# Properties predicted by machine learning for materials that may not exist (not simulated directly)

Q: What does ML-r2SCAN meta-GGA give for Sr8Ga16Mo3Pd4Rh (#25)?
A: The estimated band gap is 0.0 eV.

Task: estimate the ML-r2SCAN meta-GGA result for ZnAl2SiN4 (P-1).
Answer: estimated band gap 4.1 eV

Q: What does ML-r2SCAN meta-GGA give for Hf2Ti3CuSiPd12 (C2)?
A: The estimated band gap is 0.0 eV.

Q: What does ML-r2SCAN meta-GGA give for Sc2AgGa (#225)?
A: The estimated band gap is 0.0 eV.

Task: estimate the ML-r2SCAN meta-GGA result for Ba5Cu11As3O19 (I-42m).
Answer: estimated band gap 0.3 eV

Q: What does ML-r2SCAN meta-GGA give for Y3PaZn2NiAg3 (P63/mmc)?
A: The estimated band gap is 0.0 eV.

Q: What does ML-r2SCAN meta-GGA give for La3Y8Pd2Au2 (#221)?
A: The estimated band gap is 0.0 eV.

Q: What does ML-r2SCAN meta-GGA give for Zr2Si2GeSbIr6 (#160)?
A: The estimated band gap is 0.0 eV.

Q: What does ML-r2SCAN meta-GGA give for CaAl2As2O7 (#167)?
A: The estimated band gap is 4.7 eV.

Q: What does ML-r2SCAN+rVV10 give for AgVP2Se6 (#13)?
A: The estimated band gap is 0.3 eV.

Task: estimate the ML-r2SCAN meta-GGA result for Na2Hf2Au15 (#166).
Answer: estimated band gap 0.0 eV

Task: estimate the ML-GGA-PBEsol result for scandium monoboride (#156).
Answer: estimated band gap 0.0 eV

Task: estimate the ML-r2SCAN meta-GGA result for Mn10Zn2Se3S9 (P21/m).
Answer: estimated band gap 1.5 eV

Q: What does ML-r2SCAN meta-GGA give for Fe3IrO7 (#2)?
A: The estimated band gap is 0.1 eV.

Task: estimate the ML-r2SCAN meta-GGA result for HfZr2In3 (Cmmm).
Answer: estimated band gap 0.0 eV

Q: What does ML-r2SCAN+rVV10 give for C6H14INO6 (P21)?
A: The estimated band gap is 4.2 eV.

Q: What does ML-r2SCAN+rVV10 give for Zr7Sc2Nb (#99)?
A: The estimated band gap is 0.0 eV.

Q: What does ML-DFT-LDA give for Cs5Sc7In9SbO29 (#1)?
A: The estimated band gap is 2.4 eV.

Q: What does ML-r2SCAN meta-GGA give for Na6LaSb3 (R-3m)?
A: The estimated band gap is 0.9 eV.

Task: estimate the ML-r2SCAN meta-GGA result for Y3Ti2TlN (#225).
Answer: estimated band gap 0.0 eV

Task: estimate the ML-r2SCAN meta-GGA result for Li5Mg5Ga5Se9S6 (#160).
Answer: estimated band gap 1.2 eV

Q: What does ML-SCAN give for BaSrLa2Ta2O10 (#14)?
A: The estimated band gap is 4.0 eV.

Task: estimate the ML-r2SCAN meta-GGA result for LaTl4Co10W6C (#6).
Answer: estimated band gap 0.0 eV

Task: estimate the ML-r2SCAN+U result for Rb2PuBr2Cl4 (#12).
Answer: estimated band gap 1.5 eV